Estimated by a model fitted to DFT

When Cl on Si's site next to P on Si's site in 4H-SiC (space group P63mc) is calculated with estimated HSE06, the binding energy of the complex for EF = Ev + Eg/2 (positive means attraction) is 0.06 eV.
When a vacancy of Ga next to interstitial Co in beta-Ga2O3 (space group C2/m) is calculated with ML-HSE06 (remark: shallow levels aren't counted), the (-/2-) charge transition level above the VBM is 3.9 eV.
When a defect pair of interstitial Fe and Te on the O site in α-Al₂O₃ is calculated with ML-HSE06 (remark: shallow levels aren't counted), the (6+/5+) charge transition level above the VBM is 0.1 eV.
When Co diffusing interstitially in tetragonal ZrO₂ (singly positive) is calculated with ML-estimated r2SCAN, the migration barrier is 2 eV.